# Values estimated by a neural network for materials that may not exist

[ML-r²SCAN] IrYGe3 (Pm-3m): states at Fermi level with spin-orbit coupling = 0.333 per eV per atom
[ML-r²SCAN] Ti2BiP (P63/mmc): permittivity at 633 nm (ε1) = 6.0
[ML-r2SCAN+U] Co5Na5BaO12 (Ima2): electron mass (along c) = 10.0 m_e
[ML-r²SCAN] PtCdSe4O10 (C2/c): predicted least direct gap slope with log volume = -0.54 eV
[ML-r2SCAN+U+rVV10] Te2MoC6O18 (Imm2): density = 3.50 g/cm³
[ML-r²SCAN] Ag2TlYF6 (P21/c): density = 6.14 g/cm³
[ML-r2SCAN+U shifted to the HSE06 gap] Zr14SiGeO24 (P4/n): onset of direct absorption at 10 per μm = 1.73 eV
[ML-r²SCAN] BeLu2S4 (Pnma): electron density of states mass = 0.80 m_e
[ML-r2SCAN+rVV10] strontium yttrium oxide (100) on a Ca3Ti2O7(100) substrate: shortest distance across = 2.25 Å
[ML-r2SCAN with HSE06's shift] amorphous H50N31Hf19 at 2.735 g/cm³ (remark: a learned potential made the glass; this method failed a lab check): refractive index at 633 nm = 2.447
[ML-r²SCAN] Fe5NbZr2HfN5 (P2/m): resistivity times mean free path = 23.3 ×10⁻¹⁶ Ω m²
[ML-r²SCAN] Y4Ta2V5Mo5N9 (I4): transverse sound speed = 3.93 km/s
[ML-r²SCAN] NiMoCsH6 (P6_322): largest atomic moment = 0.98 μB
[ML-r2SCAN+U shifted to the HSE06 gap] CrO5P (Cmmm): refractive index at 589 nm = 2.11
[ML-r²SCAN] Sn4GaIn10 (I4/m): daylight through a 10 nm film = 15.2 %
[ML-r2SCAN with HSE06 band edges] ScPdSb (F-43m), C on Sb's site, in the growth that favours it most (remark: further charges may be stable): formation energy with Fermi level at valence band top (charge -1) = 4.33 eV